ML estimates for materials that may not exist (not simulated directly).

With ML-r2SCAN+rVV10, we obtain for Ge11As5Te6Se78 glass (remark: a learned potential made the glass) a material density of 4.33 g/cm3.

With ML-r2SCAN+rVV10, we obtain for Si0.5Ba0.45Sr0.05O0.83N0.447 glass (remark: a learned potential made the glass) a material density of 4.42 g/cm3.

Calculations on 41ZnO·29SnO2·16WO3·14ZrO2 glass with ML-r2SCAN+rVV10 (remark: a learned potential made the glass) yield a material density of 6.24 g/cm3.

Calculations on glassy Fe43Co33Nb4B20 with ML-r²SCAN (remark: a learned potential made the glass) yield a material density of 7.82 g/cm3.

Calculations on Si0.93B0.07O1.31N0.437 glass with ML-r2SCAN+rVV10 (remark: a learned potential made the glass) yield a material density of 2.41 g/cm3.

With ML-r2SCAN+rVV10, we obtain for 49.5MgO·28ZnO·7.5Ga2O3·15.1HfO2 glass (remark: a learned potential made the glass) a material density of 5.23 g/cm3.

Calculations on amorphous Si61Ti28P11 oxide with ML-r2SCAN+rVV10 (remark: a learned potential made the glass) yield a material density of 2.53 g/cm3.

With ML-r2SCAN+rVV10, we obtain for 43.9B2O3·43Al2O3·13.1ZrO2 glass (remark: a learned potential made the glass) a material density of 2.80 g/cm3.